Estimates from a network trained on simulations for possibly hypothetical materials:

Pt2MnAg [No. 225]
functional: ML-r2SCAN
reflectance at 633 nm: 59 %